Calculated results with some random noise added

| Formula | Space group | Case | Method | Remark | Result |
|---|---|---|---|---|---|
| monoclinic HfO2 | P21/c | N-on-O substitution paired with an interstitial H atom at nearest-neighbour distance | approximate HSE06 | the host may rearrange around N_O–H_i(+6); N_O–H_i(+6) may not be converged; N_O(+5) may not be converged | binding energy (positive if they attract) (N_O(+5) + H_i(+1) → N_O–H_i(+6)) -1.2 eV |
| rutile SnO2 | P42/mnm | one F atom in place of a host O atom as a nearest neighbour of the F-on-O substitution | approximate HSE06 | - | binding energy (positive if they attract) (F_O(+1) + F_O(+1) → F_O–F_O(+2)) -0.14 eV |